Learned estimates of DFT results for possibly hypothetical materials:

ML-r²SCAN with HSE06 band edges predicts that a Sc3In/Ge(110) Schottky junction (remark: this method failed a lab check) has an n-type Schottky barrier height of 0.47 eV. ML-r²SCAN with HSE06 band edges gives a Ti3Sb/AlAs(001) Schottky junction (remark: this method failed a lab check) an n-type Schottky barrier height of 0.74 eV. ML-r²SCAN with HSE06 band edges gives a MoNi4/AlAs(001) Schottky junction (remark: this method failed a lab check) an n-type Schottky barrier height of 0.98 eV. ML-r²SCAN with HSE06 band edges predicts that a CrB/O-terminated diamond(110) Schottky junction (remark: this method failed a lab check) has an n-type Schottky barrier height of 3.14 eV. ML-r²SCAN with HSE06 band edges predicts that TaRh3 on InGaP2(001) (remark: this method failed a lab check) has an n-type Schottky barrier height of 0.80 eV. ML-r²SCAN with HSE06 band edges gives a FeCo2Al/InP(100) Schottky junction (remark: this method failed a lab check) an n-type Schottky barrier height of 0.32 eV. ML-r²SCAN with HSE06 band edges gives MoPt2Si3 on SiGe(110) (remark: this method failed a lab check) an n-type Schottky barrier height of 0.84 eV. ML-r²SCAN with HSE06 band edges predicts that a Hf2Au/Ge(100) Schottky junction (remark: this method failed a lab check) has an n-type Schottky barrier height of 0.41 eV. ML-r²SCAN with HSE06 band edges predicts that a BaSi6/diamond(110) Schottky junction (remark: this method failed a lab check) has an n-type Schottky barrier height of 4.22 eV. ML-r²SCAN with HSE06 band edges gives a Ti3AlC2/β-Ga2O3(100) Schottky junction (remark: this method failed a lab check) an n-type Schottky barrier height of 0.02 eV. ML-r²SCAN with HSE06 band edges predicts that a V3Ge/4H-SiC(0001) Schottky junction (remark: this method failed a lab check) has an n-type Schottky barrier height of 0.90 eV. ML-r²SCAN with HSE06 band edges gives Zn on diamond(110) (remark: this method failed a lab check) an n-type Schottky barrier height of 4.19 eV.